LiI(111)/RbLuSe2(10-14) | ML-r2SCAN+rVV10 | shortest distance across the interface: 2.47 Å
BaB2Se6(001)/GaF3(10-14) | ML-r2SCAN+rVV10 | shortest distance across the interface: 2.48 Å
Ta2N(0001)/cubic C(110) | ML-r2SCAN+rVV10 | shortest distance across the interface: 2.08 Å
CoSi2(111)/SrHBr(001) | ML-r2SCAN+rVV10 | shortest distance across the interface: 3.21 Å
MgV2O6(001)/Nd2O2Te(103) | ML-r2SCAN+rVV10 | shortest distance across the interface: 1.93 Å
Pca21 ZrO2(100) on C2/c YNbO4(010) | ML-r2SCAN+rVV10 | shortest distance across the interface: 2.21 Å
Ba2Bi2O5(100)/Yb(100) | ML-r2SCAN+rVV10 | shortest distance across the interface: 2.13 Å
LaN(100)/ZrSi(001) | ML-r2SCAN+rVV10 | shortest distance across the interface: 2.01 Å